Estimated by a model fitted to DFT

When a single C atom replacing O as a nearest neighbour of In at a site normally held by Hf in HfO2 [Pca21] is calculated with ML-estimated HSE06, the stabilization energy of the pair in C_O(+2) + In_Hf(-1) → C_O–In_Hf(+1) is 0.96 eV.